Values estimated by a neural network for known or invented materials:

Task: estimate the ML-r²SCAN result for the (10-2) surface of La2PdSi (#11).
Answer: surface energy 0.88 J/m²